tantalum (Ta) (P6_3/mmc), dilute Co dopant by ML-DFT (r2SCAN) -> enthalpy of solution from the pure element 0.44 eV
Mo (Im-3m), dilute Ga solute by ML-DFT (r2SCAN) -> enthalpy of solution from the pure element -0.22 eV
Rh (Fm-3m), dilute Ga solute by ML-DFT (r2SCAN) -> enthalpy of solution from the pure element -1.23 eV
Ir (Fm-3m), dilute Pt solute by ML-DFT (r2SCAN) -> enthalpy of solution from the pure element 0.26 eV
body-centered cubic niobium, dilute Sn dopant by ML-DFT (r2SCAN) -> enthalpy of solution from the pure element -0.80 eV
titanium (Ti) (P6_3/mmc), dilute W dopant by ML-DFT (r2SCAN) -> enthalpy of solution from the pure element 0.75 eV
W (Pm-3n), dilute Pd solute by ML-DFT (r2SCAN) -> enthalpy of solution from the pure element 0.66 eV